Learned estimates of DFT results for materials that may not exist (not simulated directly):

a-SiO2 with a Ti3La metal gate
functional: ML-r2SCAN
remark: a learned potential made the glass
unrelaxed work of separation: 2.50 J m-2

SrLa on amorphous HfO2
functional: ML-r2SCAN
remark: a learned potential made the glass
unrelaxed work of separation: 2.73 J m-2

a-HfO2 with a crystalline Al3Ti metal gate
functional: ML-r2SCAN
remark: a learned potential made the glass
unrelaxed work of separation: 2.23 J m-2

a-Al2O3 with a Ba3Ta metal gate
functional: ML-r2SCAN
remark: a learned potential made the glass
unrelaxed work of separation: 2.45 J m-2

a-ZrO2 with a crystalline HfNbC2 metal gate
functional: ML-r2SCAN
remark: a learned potential made the glass
unrelaxed work of separation: 2.04 J m-2

a-ZrO2 with a Ta3Ca metal gate
functional: ML-r2SCAN
remark: a learned potential made the glass
unrelaxed work of separation: 2.96 J m-2

a-Al2O3 with a crystalline SiWC2 metal gate
functional: ML-r2SCAN
remark: a learned potential made the glass
unrelaxed work of separation: 1.30 J m-2

a-HfO2 with a crystalline Ta3Lu metal gate, with 2 O/nm² at the interface
functional: ML-r2SCAN
remark: a learned potential made the glass
unrelaxed work of separation: 3.72 J m-2

a-HfO2 with a crystalline Nb3HfN4 metal gate
functional: ML-r2SCAN
remark: a learned potential made the glass
unrelaxed work of separation: 2.02 J m-2

crystalline Ni3AlN4 on amorphous HfO2
functional: ML-r2SCAN
remark: a learned potential made the glass
unrelaxed work of separation: 2.04 J m-2

crystalline MnTlN2 on amorphous ZrO2 with 2 O/nm² between them
functional: ML-r2SCAN
remark: a learned potential made the glass
unrelaxed work of separation: 2.28 J m-2

a-HfO2 with an AlY metal gate
functional: ML-r2SCAN
remark: a learned potential made the glass
unrelaxed work of separation: 3.04 J m-2

a-HfO2 with a crystalline ZrPb metal gate, with 2 O/nm² at the interface
functional: ML-r2SCAN
remark: a learned potential made the glass
unrelaxed work of separation: 2.93 J m-2

Al3Hf on amorphous Al2O3 with 4.5 O/nm² between them
functional: ML-r2SCAN
remark: a learned potential made the glass
unrelaxed work of separation: 2.35 J m-2

Sn3Cr on amorphous ZrO2
functional: ML-r2SCAN
remark: a learned potential made the glass
unrelaxed work of separation: 0.60 J m-2

a-Al2O3 with an Au3Ba metal gate, with 4.5 O/nm² at the interface
functional: ML-r2SCAN
remark: a learned potential made the glass
unrelaxed work of separation: 2.12 J m-2

Ag3Hf on amorphous SiO2
functional: ML-r2SCAN
remark: a learned potential made the glass
unrelaxed work of separation: 0.39 J m-2

a-Al2O3 with a PtTi metal gate
functional: ML-r2SCAN
remark: a learned potential made the glass
unrelaxed work of separation: 2.73 J m-2

a-ZrO2 with a crystalline Cu3Fe metal gate
functional: ML-r2SCAN
remark: a learned potential made the glass
unrelaxed work of separation: 1.28 J m-2

a-HfO2 with an AgSn metal gate, with 2 O/nm² at the interface
functional: ML-r2SCAN
remark: a learned potential made the glass
unrelaxed work of separation: 1.62 J m-2

MoSn on amorphous ZrO2
functional: ML-r2SCAN
remark: a learned potential made the glass
unrelaxed work of separation: 0.51 J m-2

a-ZrO2 with an AuTi metal gate, with 4.5 O/nm² at the interface
functional: ML-r2SCAN
remark: a learned potential made the glass
unrelaxed work of separation: 3.80 J m-2

a-HfO2 with a Pt3Co metal gate
functional: ML-r2SCAN
remark: a learned potential made the glass
unrelaxed work of separation: 1.67 J m-2

a-HfSiO4 with a crystalline Nb3Pt metal gate
functional: ML-r2SCAN
remark: a learned potential made the glass
unrelaxed work of separation: 2.32 J m-2